Estimates from a network trained on simulations for known or invented materials (not first-principles results):

formula; method; high-frequency relative permittivity
cubic pyrochlore Tb2Ge2O7; ML-HSE06 hybrid DFT; 3.92